1. N3YZn3 [P6_3/mmc], Zr_Y: ML-DFT-HSE06 (remark: further charges may be stable) donor level (0/+) above Ev 1.84 eV
2. Ca16Ta4Ga3FeO32 [P1], at 300 K: ML-r²SCAN+U kL (no isotope scattering) 2.71 W/m-K
3. amorphous 65Ta2O5–35B2O3 (mol%): ML-DFT-r2SCAN (remark: a learned potential made the glass) dielectric constant κ (static) 13.1
4. In0.25Ga0.75As0.75Sb0.25/In0.5625Al0.4375As on InP(001): ML-HSE06 + SOC (remark: this method failed a lab check) ΔEv (first layer relative to the second layer) 0.49 eV